Estimates for ideal, clean interfaces

{"compound": "cubic TaC(100) deposited on orthorhombic BaGeO3(001)", "method": "ML-estimated r2SCAN+rVV10", "remark": "this method failed a lab check: work of separation", "interface separation energy [J m⁻²]": 0.82}
{"compound": "hexagonal MnAs(10-10) deposited on cubic Pt(110)", "method": "ML-estimated r2SCAN+rVV10", "interface separation energy [J m⁻²]": 3.27}
{"compound": "cubic LaCd(110) deposited on tetragonal Ta3B2(110)", "method": "ML-estimated r2SCAN+rVV10", "interface separation energy [J m⁻²]": 2.95}
{"compound": "tetragonal Nb3B2(100) deposited on hexagonal NiSb(10-11)", "method": "ML-estimated r2SCAN+rVV10", "interface separation energy [J m⁻²]": 4.48}
{"compound": "hexagonal YCu5(10-10) deposited on hexagonal CuI(10-10)", "method": "ML-estimated r2SCAN+rVV10", "remark": "this method failed a lab check: work of separation", "interface separation energy [J m⁻²]": 1.33}
{"compound": "tetragonal Hf2Ge(211) deposited on cubic Cr(110)", "method": "ML-estimated r2SCAN+rVV10", "interface separation energy [J m⁻²]": 3.37}
{"compound": "rhombohedral Bi(01-12) deposited on rhombohedral ZnPtF6(12-32)", "method": "ML-estimated r2SCAN+rVV10", "remark": "this method failed a lab check: work of separation", "interface separation energy [J m⁻²]": 0.67}
{"compound": "tetragonal In(001) deposited on orthorhombic AlTaO4(010)", "method": "ML-estimated r2SCAN+rVV10", "remark": "this method failed a lab check: work of separation", "interface separation energy [J m⁻²]": 0.54}
{"compound": "P63/mmc Mg(10-10) on R-3c GaF3(01-12)", "method": "ML-estimated r2SCAN+rVV10", "remark": "this method failed a lab check: work of separation", "interface separation energy [J m⁻²]": 2.12}
{"compound": "hexagonal MgMoN2(10-12) deposited on tetragonal BaTiO3(110)", "method": "ML-estimated r2SCAN+rVV10", "interface separation energy [J m⁻²]": 1.61}
{"compound": "tetragonal Cr5B3(112) deposited on cubic ScPdSb(110)", "method": "ML-estimated r2SCAN+rVV10", "remark": "this method failed a lab check: work of separation", "interface separation energy [J m⁻²]": 3.02}
{"compound": "cubic ZrMo2(100) deposited on orthorhombic Ba3GeO(010)", "method": "ML-estimated r2SCAN+rVV10", "remark": "this method failed a lab check: work of separation", "interface separation energy [J m⁻²]": 1.82}
{"compound": "Fd-3m Bi2Ir2O7(100) on P4/nmm HfSiS(001)", "method": "ML-estimated r2SCAN+rVV10", "interface separation energy [J m⁻²]": 1.15}
{"compound": "hexagonal V2GaC(0001) deposited on cubic HoHg(110)", "method": "ML-estimated r2SCAN+rVV10", "interface separation energy [J m⁻²]": 3.18}
{"compound": "Fm-3m Au(111) on R-3m PdCoO2(01-15)", "method": "ML-estimated r2SCAN+rVV10", "interface separation energy [J m⁻²]": 2.1}
{"compound": "orthorhombic CaTi2O4(010) deposited on cubic La(100)", "method": "ML-estimated r2SCAN+rVV10", "interface separation energy [J m⁻²]": 2.13}
{"compound": "orthorhombic NbB(001) deposited on rhombohedral AgScO2(0001)", "method": "ML-estimated r2SCAN+rVV10", "remark": "this method failed a lab check: work of separation", "interface separation energy [J m⁻²]": 2.35}
{"compound": "P6/mmm SrPd5(11-21) on P63/mcm Nb5N6(0001)", "method": "ML-estimated r2SCAN+rVV10", "interface separation energy [J m⁻²]": 2.78}
{"compound": "Cmcm Ta3N5(001) on Pnma BaCu2S2(100)", "method": "ML-estimated r2SCAN+rVV10", "interface separation energy [J m⁻²]": 2.07}
{"compound": "tetragonal Zr3Ge(100) deposited on cubic NbRh3(100)", "method": "ML-estimated r2SCAN+rVV10", "interface separation energy [J m⁻²]": 4.58}
{"compound": "cubic KHgF3(100) deposited on orthorhombic CsCuO(100)", "method": "ML-estimated r2SCAN+rVV10", "interface separation energy [J m⁻²]": 1.27}
{"compound": "cubic LuIr2(110) deposited on cubic Ca2Nb2O7(110)", "method": "ML-estimated r2SCAN+rVV10", "remark": "this method failed a lab check: work of separation", "interface separation energy [J m⁻²]": 1.61}
{"compound": "tetragonal W5Si3(101) deposited on tetragonal FePt(101)", "method": "ML-estimated r2SCAN+rVV10", "interface separation energy [J m⁻²]": 4.25}
{"compound": "cubic LaB6(111) deposited on hexagonal LiNbO2(0001)", "method": "ML-estimated r2SCAN+rVV10", "remark": "this method failed a lab check: work of separation", "interface separation energy [J m⁻²]": 0.97}
{"compound": "cubic CoAl(110) deposited on orthorhombic CuTe(001)", "method": "ML-estimated r2SCAN+rVV10", "interface separation energy [J m⁻²]": 1.38}
{"compound": "tetragonal FePt(001) deposited on cubic ZnSe(110)", "method": "ML-estimated r2SCAN+rVV10", "remark": "this method failed a lab check: work of separation", "interface separation energy [J m⁻²]": 1.85}
{"compound": "Al3Sc(111)/monazite-type LaPO4(001) stack", "method": "ML-estimated r2SCAN+rVV10", "remark": "this method failed a lab check: a work of adhesion's change between two substrates", "work of interfacial separation per unit area [J m⁻²]": 0.83}
{"compound": "Cr(110)/FeB-type HfSi(210) stack", "method": "ML-estimated r2SCAN+rVV10", "remark": "this method has passed no lab check, and failed one on pairs that react", "work of interfacial separation per unit area [J m⁻²]": 3.67}
{"compound": "rhombohedral Pt2Te3(0001) deposited on cubic Co(111)", "method": "ML-estimated r2SCAN+rVV10", "interface separation energy [J m⁻²]": 1.54}
{"compound": "Pnma TiSi(001) on Pm-3n Nb3Pt(111)", "method": "ML-estimated r2SCAN+rVV10", "interface separation energy [J m⁻²]": 4.25}
{"compound": "Im-3m Na(110) on I4/mmm SrGa4(112)", "method": "ML-estimated r2SCAN+rVV10", "interface separation energy [J m⁻²]": 0.86}
{"compound": "P6/mmm LaGa2(0001) on Im-3m V(111)", "method": "ML-estimated r2SCAN+rVV10", "interface separation energy [J m⁻²]": 4.54}